{"compound": "W2Li2O7", "space_group": "P-1", "system": "H interstitial", "method": "ML-DD-RSH-CAM", "remark": "further charges may be stable", "transition level ε(+/0) measured from the VBM [eV]": 4.67}
{"compound": "Zr3Sn4Mo3C2N2", "space_group": "P-6m2", "method": "ML-r2SCAN meta-GGA", "remark": "without LO-TO splitting", "highest phonon wavenumber at q = 0 (without LO–TO splitting) [1/cm]": 705}